Estimates for ideal, clean interfaces

barium chloride (100) with a dihafnium silicide (001) overlayer by ML-estimated r2SCAN+rVV10 (remark: this method failed a lab check: work of separation) → work of interfacial separation 0.92 J/m²
magnesium antimonate (101) with a trinickel silicide (110) overlayer by ML-estimated r2SCAN+rVV10 (remark: this method failed a lab check: work of separation) → work of interfacial separation 2 J/m²
yttrium tetraboride (001) with a MnGa(001) overlayer by ML-estimated r2SCAN+rVV10 → work of interfacial separation 4.08 J/m²
Sc5Si3(10-10) with a Cr5B3(101) overlayer by ML-estimated r2SCAN+rVV10 → work of interfacial separation 4.12 J/m²
rhodium(110) with a PdGa(100) overlayer by ML-estimated r2SCAN+rVV10 → work of interfacial separation 3.7 J/m²
Pm-3m TiRe(100) on Pm-3m Ni3Si(100) by ML-estimated r2SCAN+rVV10 → work of interfacial separation 5.35 J/m²
nickel arsenide (10-10) with a rhodium(110) overlayer by ML-estimated r2SCAN+rVV10 → work of interfacial separation 3.59 J/m²
Ag3Sn(001) with a CaTi2O4(001) overlayer by ML-estimated r2SCAN+rVV10 → work of interfacial separation 1.61 J/m²
K-terminated potassium magnesium fluoride (001) covered by niobium(110) by ML-estimated r2SCAN+rVV10 (remark: this method failed a lab check: a work of adhesion's change between two substrates) → work of separation (WoS) 0.34 J/m²
argon(110) with a MgPd(110) overlayer by ML-estimated r2SCAN+rVV10 (remark: this method failed a lab check: work of separation) → work of interfacial separation 0.17 J/m²
P63/mmc Tc(0001) on Immm V3B4(110) by ML-estimated r2SCAN+rVV10 → work of interfacial separation 4.77 J/m²
TlAgTe(100) with a SrCaGe(001) overlayer by ML-estimated r2SCAN+rVV10 → work of interfacial separation 1.36 J/m²
Ti-terminated Ti2AlC(0001) covered by silver(001) by ML-estimated r2SCAN+rVV10 (remark: this method has passed no lab check, and failed one on pairs that react) → work of separation (WoS) 3.36 J/m²
lanthanum oxyselenide (01-11) with a potassium peroxide (110) overlayer by ML-estimated r2SCAN+rVV10 → work of interfacial separation 0.7 J/m²
praseodymium oxyiodide (001) with a scandium fluoride (100) overlayer by ML-estimated r2SCAN+rVV10 → work of interfacial separation 0.35 J/m²
terbium nitride (100) with a cadmium tin phosphide (110) overlayer by ML-estimated r2SCAN+rVV10 → work of interfacial separation 0.91 J/m²
terbium(10-10) with a dicobalt boride (211) overlayer by ML-estimated r2SCAN+rVV10 → work of interfacial separation 4 J/m²
P63/mmc WB2(0001) on Pnma ZrGe(001) by ML-estimated r2SCAN+rVV10 → work of interfacial separation 3.95 J/m²
Cu2CdGeTe4(001) with an iridium triarsenide (100) overlayer by ML-estimated r2SCAN+rVV10 → work of interfacial separation 0.8 J/m²
P63/mmc Ti2AlN(10-10) on Fm-3m TbTe(100) by ML-estimated r2SCAN+rVV10 → work of interfacial separation 1.06 J/m²
P6/mmm YCu5(0001) on I41/amd Sn(101) by ML-estimated r2SCAN+rVV10 → work of interfacial separation 2.21 J/m²
bismuth oxyselenide (103) with a NdHg(110) overlayer by ML-estimated r2SCAN+rVV10 (remark: this method failed a lab check: work of separation) → work of interfacial separation 2.16 J/m²
tin telluride (100) with a Pt5Se4(001) overlayer by ML-estimated r2SCAN+rVV10 (remark: this method failed a lab check: work of separation) → work of interfacial separation 0.88 J/m²
barium triselenide (100) with a magnesium chloride (0001) overlayer by ML-estimated r2SCAN+rVV10 → work of interfacial separation 0.14 J/m²
sodium bromide (100) with a lithium(110) overlayer by ML-estimated r2SCAN+rVV10 (remark: this method failed a lab check: work of separation) → work of interfacial separation 0.32 J/m²
tantalum digermanide (10-11) with a PdHg(101) overlayer by ML-estimated r2SCAN+rVV10 → work of interfacial separation 2.14 J/m²
hexagonal niobium nitride (10-11) with a niobium disilicide (10-11) overlayer by ML-estimated r2SCAN+rVV10 → work of interfacial separation 3.52 J/m²
tungsten diboride (10-12) with a nickel monoboride (010) overlayer by ML-estimated r2SCAN+rVV10 → work of interfacial separation 3.6 J/m²
Fd-3m TiW(110) [bcc (110)] on Pm-3m TbHg(100) by ML-estimated r2SCAN+rVV10 → work of interfacial separation 3.13 J/m²
TaN-terminated ditantalum nitride (11−21) covered by ruthenium(0001) by ML-estimated r2SCAN+rVV10 (remark: this method has passed no lab check, and failed one on pairs that react) → work of separation (WoS) 5.06 J/m²
Pm-3m ZrRu(100) on P42/mnm SnO2(110) by ML-estimated r2SCAN+rVV10 (remark: this method failed a lab check: work of separation) → work of interfacial separation 4.32 J/m²
Y3GaO6(110) with a tin(101) overlayer by ML-estimated r2SCAN+rVV10 (remark: this method failed a lab check: work of separation) → work of interfacial separation 0.71 J/m²